formula & symmetry & method & tensile surface stress averaged over directions [N/m] \\
\hline
LiVBiPO7(100) surface & #4 & ML-r2SCAN & 0.2 \\
Hf3Co2Si3(041) surface & #63 & ML-r2SCAN & 1.6 \\
ScAg4(101) surface & #87 & ML-r2SCAN & 0.9 \\
Re2N(100) surface & #60 & ML-r2SCAN & 2.3 \\